Surrogate-model predictions

## Ba5Nb4O15(0001)/NaNO3(10-11) interface
ML-estimated r2SCAN+rVV10 results
work of separation (WoS): 0.58 J m⁻²

## Cu3Al(100)/Mn2Au(001) interface
ML-estimated r2SCAN+rVV10 results
work of separation (WoS): 2.68 J m⁻²

## P6/mmm AlB2(0001) on Fm-3m InTe(111)
ML-estimated r2SCAN+rVV10 results
work of separation (WoS): 1.06 J m⁻²

## VB(111) (CrB structure)–CoAl(110) interface
ML-estimated r2SCAN+rVV10 results
remark: this method has passed no lab check, and failed one on pairs that react
interfacial cleavage energy: 4.55 J m⁻²

## Ta2B(001)/LaN(100) interface
ML-estimated r2SCAN+rVV10 results
remark: this method failed a lab check: work of separation
work of separation (WoS): 2.39 J m⁻²

## Bi(0001)/NaHoS2(0001) interface
ML-estimated r2SCAN+rVV10 results
remark: this method failed a lab check: work of separation
work of separation (WoS): 0.27 J m⁻²

## Fe(100)/TmAu(111) interface
ML-estimated r2SCAN+rVV10 results
work of separation (WoS): 2.78 J m⁻²

## Nb3Te(110)/cubic CdSe(110) interface
ML-estimated r2SCAN+rVV10 results
remark: this method failed a lab check: work of separation
work of separation (WoS): 2.29 J m⁻²

## Cd(0001)/AgAlO2(11-20) interface
ML-estimated r2SCAN+rVV10 results
remark: this method failed a lab check: work of separation
work of separation (WoS): 0.83 J m⁻²

## V-terminated SrVO3(001) (cubic perovskite structure)–Ce(001) interface
ML-estimated r2SCAN+rVV10 results
remark: this method has passed no lab check, and failed one on pairs that react
interfacial cleavage energy: 3.12 J m⁻²

## NbB2(0001)/Mo(110) interface
ML-estimated r2SCAN+rVV10 results
work of separation (WoS): 5.47 J m⁻²

## Cmcm CrB(111) on I4/mcm Mo5Si3(110)
ML-estimated r2SCAN+rVV10 results
work of separation (WoS): 4.69 J m⁻²